Machine-learning estimates, not calculations

With ML-HSE06 hybrid DFT, we obtain for N substituting for O adjacent to interstitial K in ferroelectric orthorhombic hafnium oxide (remark: shallow levels aren't counted) a transition level above valence band (0/-2) of 5.78 eV.